Neural-network predictions for possibly hypothetical materials (not first-principles results).

When W2AcCa3Na2O12 [Amm2] is calculated with ML-r2SCAN+U shifted to the HSE06 gap, the onset of direct absorption at 1 per μm is 2.08 eV.
When the calcium aluminum oxide Ca3Al2O6 [I4/mmm] is calculated with ML-r2SCAN+U shifted to the HSE06 gap, the onset of direct absorption at 1 per μm is 5.33 eV.
When Sr2GaTiS5 [P21] is calculated with ML-r2SCAN shifted to the HSE06 gap, the onset of direct absorption at 1 per μm is 2.29 eV.
When Bi2InRbK4As2 [P2_1/m] is calculated with ML-r2SCAN+rVV10 shifted to the HSE06 gap, the onset of direct absorption at 1 per μm is 0.96 eV.
When MnK2Cl2F2 [I4/mmm] is calculated with ML-r2SCAN+rVV10 shifted to the HSE06 gap, the onset of direct absorption at 1 per μm is 6.31 eV.
When Pd2PaThBr6Cl6 [P-1] is calculated with ML-r2SCAN+rVV10 shifted to the HSE06 gap, the onset of direct absorption at 1 per μm is 2.63 eV.
We ran ML-r2SCAN+U shifted to the HSE06 gap on Co2MnTi3Sb6O24 [P1] and found that its onset of direct absorption at 1 per μm is 2.56 eV.
We ran ML-r2SCAN+rVV10 shifted to the HSE06 gap on PbCs2SeS [P2_1/m] and found that its onset of direct absorption at 1 per μm is 2.12 eV.
When the potassium indium gallium telluride K2InGaTe4 [I-42m] is calculated with ML-r2SCAN+rVV10 shifted to the HSE06 gap, the onset of direct absorption at 1 per μm is 2.38 eV.
When the scandium iridium sulfide ScIrS3 [P2/c] is calculated with ML-r2SCAN+rVV10 shifted to the HSE06 gap, the onset of direct absorption at 1 per μm is 1.94 eV.
We ran ML-r2SCAN+U shifted to the HSE06 gap on the gadolinium chromium iridium oxide GdCrIrO6 [P-31c] and found that its onset of direct absorption at 1 per μm is 1.51 eV.
When LaNaPH [P4/nmm] is calculated with ML-r2SCAN shifted to the HSE06 gap, the onset of direct absorption at 1 per μm is 1.52 eV.